Estimated by a model fitted to DFT

crystal, theory, remark, work of separation W_sep [J/m²]
ZrGeO₄ (001) on ferroelectric orthorhombic ZrO₂ (110), surrogate r2SCAN+rVV10, -, 1.98
ZnGa₂Se₄ (100) on KAlF₄ (001), surrogate r2SCAN+rVV10, -, 0.09
tetragonal MoO₂ (101) on Tc (0001), surrogate r2SCAN+rVV10, -, 3.03
HfC (100) on BaS (100), surrogate r2SCAN+rVV10, this method failed a lab check: work of separation, 0.82